Surrogate-model predictions

With ML-estimated HSE06, we obtain for tantalum at a zirconium site next to tungsten substituting for zirconium in monoclinic ZrO2 (remark: shallow levels aren't counted) a CBM-referenced depth of ε(0/-1) of 0.44 eV.
With ML-HSE06, we obtain for the nearest-neighbour pair of substitutional Sr on the Al site and substitutional Be on the Al site in θ-Al2O3 (remark: shallow levels aren't counted) a depth of the +1/0 level below the CBM of 5.88 eV.
Calculations on Na at a La site beside substitutional Ba on the La sublattice in hexagonal La2O3 with estimated HSE06 (remark: shallow levels aren't counted) yield a -1/-3 transition level relative to the CBM (downward) of 3.92 eV.